Machine-learning estimates, not calculations

Crystal	Space group	System	Theory	Remark	Result
GaN	-	Fe dopant on a Ga site complexed with an Y dopant on a Ga site (Fe<sub>Ga</sub>–Y<sub>Ga</sub>)	ML-predicted HSE06 hybrid DFT	shallow levels aren't counted	transition level ε(1+/0) measured down from the CBM 3.14 eV
fluorite-type CaF<sub>2</sub>	Fm-3m	F-vacancy-assisted migration of F-site Br, +1 charge state	ML-predicted HSE06 hybrid DFT	-	migration barrier 2.05 eV